Estimates from a network trained on simulations for known or invented materials (not calculations):

Within an ML model of a learned potential, amorphous Ta-Y-Ti-O (cation ratio Ta:Y:Ti = 64:29:7) is found to have a density of 6.09 g/cm³.